ML-DFT-r2SCAN predicts that TiRhPdSn [Cmmm] has a plasma frequency of 3.45 eV.